Surrogate-model predictions

ML-HSE run on alpha-Al2O3 (R-3c), substitutional lithium impurity at the aluminum site adjacent to a substitutional sulfur impurity at the oxygen site (remark: shallow levels aren't counted) finished: transition level above valence band (0/-1) = 2.65 eV
ML-predicted HSE run on wurtzite AlN (P63mc), substitutional manganese impurity at the aluminum site adjacent to a nitrogen interstitial (remark: shallow levels aren't counted) finished: transition level above valence band (0/-1) = 2.77 eV
estimated HSE run on ferroelectric orthorhombic HfO2, substitutional nitrogen impurity at the oxygen site adjacent to a hafnium-site vacancy (remark: shallow levels aren't counted) finished: transition level above valence band (-3/-5) = 3.08 eV
ML-predicted HSE run on c-Si, substitutional gold impurity adjacent to cobalt at an interstitial site finished: binding energy (positive if they attract) (between neutral defects) = 1.45 eV
estimated r²SCAN run on GaAs (F-43m), Fe migration by the vacancy mechanism, zinc-blende, on Ga's site, paired with a vacancy of Ga, charge -5 finished: migration barrier = 1.91 eV
estimated r²SCAN run on anatase TiO2, titanium-vacancy-assisted migration of titanium-site manganese, singly negative finished: migration barrier = 2.62 eV
estimated r²SCAN run on 4H-SiC, silicon-vacancy-assisted migration of silicon-site indium, singly negative finished: migration barrier = 4.91 eV
surrogate HSE run on rhombohedral LaAlO3, substitutional carbon impurity at the oxygen site adjacent to a substitutional indium impurity at the aluminum site finished: binding energy (positive if they attract) (C_O(+2) + In_Al(0) → C_O–In_Al(+2)) = 0.36 eV
ML-predicted HSE run on hexagonal GaN, substitutional lithium impurity at the gallium site adjacent to a gallium-site vacancy finished: binding energy (positive if they attract) (Li_Ga(-1) + v_Ga(+1) → Li_Ga–v_Ga(0)) = 1.72 eV
surrogate r²SCAN run on ZnO (P63mc), Ru migration by the interstitial mechanism, wurtzite, charge +4 finished: migration barrier = 1.53 eV
surrogate HSE run on α-quartz SiO2, substitutional sulfur impurity at the oxygen site adjacent to fluorine at an interstitial site (remark: shallow levels aren't counted) finished: transition level above valence band (+1/0) = 2.8 eV
surrogate HSE run on cubic Y2O3, substitutional hafnium impurity at the yttrium site adjacent to a substitutional zinc impurity at the yttrium site (remark: shallow levels aren't counted) finished: transition level above valence band (0/-2) = 5.17 eV
ML-predicted HSE run on 2H-WS2 (P63/mmc), substitutional arsenic impurity at the sulfur site adjacent to a substitutional niobium impurity at the tungsten site (remark: shallow levels aren't counted) finished: transition level above valence band (-1/-2) = 0.94 eV
ML-HSE run on beta-Ga2O3, substitutional sulfur impurity at the oxygen site adjacent to chromium at an interstitial site (remark: shallow levels aren't counted) finished: transition level above valence band (+4/+3) = 1.02 eV
ML-HSE run on monoclinic ZrO2 (P21/c), substitutional selenium impurity at the oxygen site adjacent to vanadium at an interstitial site finished: binding energy (positive if they attract) (Se_O(+2) + vanadium_i(+3) → Se_O–vanadium_i(+5)) = -0.56 eV
ML-estimated HSE run on c-BN, substitutional tantalum impurity at the boron site adjacent to a substitutional titanium impurity at the boron site finished: binding energy (positive if they attract) (Ta_B(-1) + Ti_B(-1) → Ta_B–Ti_B(-2)) = 1.54 eV
ML-HSE run on diamond-cubic Ge, silicon interstitial migration, doubly positive finished: migration barrier = 1.08 eV
ML-predicted HSE run on InGaZnO4 (P2/m), substitutional tantalum impurity at the indium site adjacent to an indium-site vacancy, long-range-ordered alloy (remark: shallow levels aren't counted) finished: transition level above valence band (+2/0) = 0.7 eV
ML-HSE run on HfZrO4 (Pc), substitutional calcium impurity at the hafnium site adjacent to a substitutional gallium impurity at the hafnium site, long-range-ordered alloy finished: binding energy (positive if they attract) (Ca_Hf(0) + Ga_Hf(+1) → Ca_Hf–Ga_Hf(+1)) = 1.16 eV
estimated HSE run on ZrSiO4 (I41/amd), Sb on Si's site next to Zn on Zr's site (remark: shallow levels aren't counted) finished: transition level above valence band (0/-1) = 0.9 eV
ML-HSE run on C (Fd-3m), substitutional tin impurity adjacent to a substitutional yttrium impurity (remark: shallow levels aren't counted) finished: transition level above valence band (+1/0) = 3.57 eV